ML estimates for materials that may not exist (not first-principles results).

crystal & space group & system & theory & remark & result \\
\hline
hexagonal barium monoselenide (BaSe) & P6₃/mmc & (10-10) face & ML-r2SCAN+rVV10 & - & valence band maximum below the vacuum level 4.25 eV \\
amorphous Ge63Sc37 oxynitride with 39% N & - & - & ML-r²SCAN & a learned potential made the glass & E_form -1.94 eV atom⁻¹ \\
LiCuSiS3 & Cc & - & ML-HSE06 & - & ΔE_f -0.88 eV atom⁻¹ \\
CoTaHf amorphous alloy (atomic ratio Co:Ta:Hf = 64:21:15) & - & - & ML-r²SCAN & a learned potential made the glass & E_form -0.03 eV atom⁻¹ \\
hexagonal Hf₅CuSi₃ (hafnium copper silicide) & P6₃/mcm & (0001) face & ML-r²SCAN & - & vacuum work function 3.44 eV \\
triclinic Fe₂Pd₁₃ intermetallic & P-1 & neutral Pd vacancy, palladium-rich environment & ML-r²SCAN & - & ΔE_f 1.14 eV \\
monolayer MoTe2 on In(101) & - & - & ML-r2SCAN+rVV10 & - & rigid work of separation 0.45 J/m2 \\
a-SiO₂/a-HfO₂ heterostructure with a ternary oxide interlayer of 50 cation% Al and 50 cation% Cs & - & - & ML-r²SCAN & a learned potential made the glass; this method failed a lab check; the HfO2 is largely crystalline & V_th shift -1.055 V \\
orthorhombic Ba₆ScAlP₆ (barium scandium aluminum phosphide) & Cmce & - & ML-HSE06 & - & estimated band gap 1.47 eV \\
tetragonal CuF₄Fe₂O₂ & P4₂/mnm & - & ML-r2SCAN+U & - & ΔE_f -2.04 eV atom⁻¹ \\
triclinic Na₆CuSc₄O₁₀ (sodium copper scandium oxide) & P-1 & - & ML-r²SCAN & - & hole effective mass m_h* 15.3 m₀ \\
triclinic HPRb & P1 & (310) face & ML-r2SCAN+rVV10 & - & surface energy γ 0.23 J/m2 \\
film of Ho (0001) on SrTiO₃ (110) & - & - & ML-r2SCAN+rVV10 & this method failed a lab check & work per unit area to separate the interface into two free surfaces 2.63 J/m2 \\
Eu6MgZrTe18 & Pm-3n & - & ML-HSE06 & - & estimated band gap 0.00 eV \\
beta-Mo₂NdO₈Rb & - & H interstitial & ML-HSE06 & further charges may be stable; 4f levels left out & (0/-) defect level above the top of the valence band 4.78 eV \\
film of Ti₃Al (0001) on Pt₂B (0001) & - & - & ML-r2SCAN+rVV10 & this method failed a lab check & work per unit area to separate the interface into two free surfaces 5.02 J/m2 \\